Neural-network predictions for possibly hypothetical materials.

Ga2SbAs3 (P31, No. 144), gallium-on-arsenic antisite defect, in the growth regime where the defect forms most readily by ML-r²SCAN+rVV10 with HSE06 band edges (remark: further charges may be stable) -> formation energy (E_F = E_g/2) 1.13 eV
Rb2NiPt2Se4 (Fmmm, No. 69) by ML-r²SCAN+rVV10 (remark: without LO-TO splitting) -> top zone-centre optical mode 270 cm^-1
K2SbO2(AsO4) (F-43c, No. 219) by ML-r²SCAN -> electron effective mass m* 0.39 m0
Mo(100)/1L α-In2Se3 (tetrahedral In down) contact by ML-r²SCAN+rVV10 -> work of adhesion W_adh for rigid separation 5.44 J m⁻²
tetragonal MoO2(100)/RbHoO2(10-11) interface by ML-r²SCAN+rVV10 with HSE06 band edges (remark: this method failed a lab check; 4f levels left out) -> n-SBH 3.53 eV
Y(SeH)2Br (P21/m, No. 11) by ML-r²SCAN+rVV10 -> effective mass of a hole (m*_h) 0.78 m0
In0.625Ga0.375As0.9375P0.0625/Hg0.125Cd0.875S0.6875Se0.3125, strained to ZnTe (001) by ML-HSE06 with spin–orbit coupling (remark: this method failed a lab check) -> valence band offset (In0.625Ga0.375As0.9375P0.0625 relative to Hg0.125Cd0.875S0.6875Se0.3125) 0.97 eV
BaCuFeO3 (Ima2) by ML-HSE06 -> predicted energy gap 2.82 eV
Zn32Ta15SbO72 (P3) by ML-r²SCAN (remark: without LO-TO splitting) -> top zone-centre optical mode 838 cm^-1
non-crystalline Hf28.7Ti6.7O51.6N12.9 by ML-r²SCAN+rVV10 (remark: a learned potential made the glass) -> formation energy -3.24 eV per atom
Na2ZnSi2O6 (Pmn21, No. 31) by ML-r²SCAN -> electron effective mass m* 0.48 m0
KLiSiSeS2 (Cmcm) by ML-r²SCAN+rVV10 -> effective mass of a hole (m*_h) 1.21 m0
CaAgSbP2S10 (P1, No. 1) by ML-r²SCAN (remark: without LO-TO splitting) -> top zone-centre optical mode 590 cm^-1
CoF3 (P4bm) by ML-r²SCAN+U -> effective mass of a hole (m*_h) 9.4 m0
KBe2S3 (Cmcm, No. 63) by ML-r²SCAN+rVV10 -> modulus of elasticity in shear 15.1 GPa
face-centered cubic Mg, isolated Sn solute atom by ML-r²SCAN -> solution enthalpy referenced to the pure solute element -0.36 eV
Zr5CdPb3 (P63/mcm, No. 193) by ML-r²SCAN -> modulus of elasticity in shear 58 GPa
Ni15GaSb4 (P4/mmm, No. 123) by ML-r²SCAN -> bulk modulus B_0 192 GPa
Pb(111)/BP(110) stack by ML-r²SCAN+rVV10 (remark: this method failed a lab check) -> work of separation 0.97 J m⁻²
LaSbS (P21/m, No. 11) by ML-r²SCAN -> modulus of elasticity in shear 40.5 GPa
NaHf20HTe8 (Pm, No. 6) by ML-r²SCAN+rVV10 -> modulus of elasticity in shear 34.0 GPa
NaBaBiUO7 (P21/m, No. 11) by ML-r²SCAN -> average lattice thermal conductivity κ_L at 300 K without isotope scattering (Boltzmann transport equation, r2SCAN) 1.67 W/m-K
YRuF6 (R-3) by ML-r²SCAN -> modulus of elasticity in shear 17.2 GPa
InP2 (P21/c, No. 14), oxygen substitutional on phosphorus by ML-DD-RSH-CAM (remark: further charges may be stable) -> (+1/0) donor level above the valence band 0.52 eV
amorphous Si57B31Ta12 oxynitride with 13% N by ML-r²SCAN+rVV10 (remark: a learned potential made the glass) -> Young's modulus E 66 GPa
Ba2GeS5 (Cm, No. 8) by ML-r²SCAN+rVV10 (remark: without LO-TO splitting) -> top zone-centre optical mode 488 cm^-1
non-crystalline aluminum zirconium magnesium lanthanum oxide (Al0.73Zr0.12Mg0.11La0.04O1.505) by ML-r²SCAN+rVV10 (remark: a learned potential made the glass) -> ρ 3.65 g/cm^3
LiMg3NbO6 (R-3c) by ML-r²SCAN (remark: without LO-TO splitting) -> top zone-centre optical mode 794 cm^-1
CaS (F-43m, No. 216), nitrogen substitutional on sulfur by ML-r²SCAN with HSE06 band edges (remark: further charges may be stable) -> (0/−1) acceptor level above the valence band 1.92 eV
Zr3N4 (R-3m, No. 166), (10-11) slab, from the bulk band edges by ML-HSE06 -> VBM depth below vacuum 5.16 eV
Y4Si2O7S3 (I41/amd, No. 141), chlorine substitutional on sulfur by ML-r²SCAN with HSE06 band edges (remark: further charges may be stable) -> (+1/0) donor level above the valence band 3.51 eV
Mg2ZnAs2 (P3m1, No. 156) by ML-r²SCAN -> average lattice thermal conductivity κ_L at 300 K without isotope scattering (Boltzmann transport equation, r2SCAN) 1.80 W/m-K